The following values are all machine-learning estimates of the named functional's results, rather than calculations or measurements. Some random noise has been added.

With the ML-predicted r2SCAN functional, the segregation energy for substitutional Al placed at the TiGe2-on-Si(111) interface (remark: an idealized interface) works out to about -1.38 eV.
Within ML-predicted r2SCAN, the dopant segregation energy for vanadium at an interstitial site in the interfacial region of ScNi2Ga/Ge(001) (remark: an idealized interface) comes to -2.2 eV.
ML-predicted r2SCAN | the S_i defect at the junction of LaIr5 and Si(111) (remark: an idealized interface) | interfacial dopant segregation energy | -1.5 eV
The value we adopt for the ML-predicted r2SCAN dopant segregation energy (positive if the dopant prefers the semiconductor interior to every interface site) of an interface between Hf3Si2 (U3Si2 type) and Si(001) containing the Pd interstitial (remark: an idealized interface) is about -1.98 eV.
For an interface between Ni3B and SiGe(110) containing the Hf interstitial (remark: an idealized interface), ML-predicted r2SCAN gives the interface segregation energy as -3.27 eV.
The segregation energy (final minus initial energy as the dopant leaves the semiconductor interior for the best interface site) obtained with ML-predicted r2SCAN for Zn on a host lattice site at the boundary between Ge(001) and a film of NiGa (remark: an idealized interface) is -0.6 eV.
The ML-predicted r2SCAN prediction for the minimum segregation energy (interface minus semiconductor interior, at the most favourable site) of one vanadium atom in an interstitial position at the Lu5Si3/Ge(001) interface (remark: an idealized interface) is -2.88 eV.
For the B-on-Ge substitution at an interface site in the PdH/Ge(110) stack (remark: an idealized interface), the ML-predicted r2SCAN interfacial segregation energy is 0.1 eV.
With the ML-predicted r2SCAN functional, the interfacial segregation energy (energy at the preferred interface site, taking the semiconductor interior as zero) for Au at an interstitial site at the Si(001) face beneath a layer of RhSi (remark: an idealized interface) works out to -2.1 eV.
The short answer is that the ML-predicted r2SCAN segregation energy (minimum dopant energy over interface sites minus its energy within the semiconductor) for a substitutional Ge atom at the interface of Pb on Si(110) (remark: an idealized interface) is -0.04 eV.
ML-predicted r2SCAN bulk-to-interface transfer energy (dopant energy at the best interface site minus that in the semiconductor) for one Sc atom in an interstitial position located at the Si3Ge(001)/amorphous Al2O3 boundary (remark: an idealized interface; a learned potential made the glass): -4.4 eV.
In ML-predicted r2SCAN, the dopant segregation energy (positive if the dopant prefers the semiconductor interior to every interface site) associated with one P atom in place of a host Si atom at an interface site in the Pd2Ga (relaxed from COD 8102983)/Si(110) stack (remark: an idealized interface) is about -0.94 eV.
